# Learned estimates of DFT results for possibly hypothetical materials

- ordered CaGa0.5Al0.5 (space group Cmcm, #63): ML-r2SCAN C66 31.0 GPa
- O8 Sr3 Ta2 (space group C2/c, #15): ML-r2SCAN average LO phonon energy 63.0 meV
- Be2 Mn1 O5 Sn1 (space group Fmmm, #69): ML-r2SCAN+U minimum lattice thermal conductivity κ_min 1.84 W/m·K
- Ni1 Rh1 Ta1 (space group Ama2, #40): ML-r2SCAN reflectivity (650 nm) 52.1 %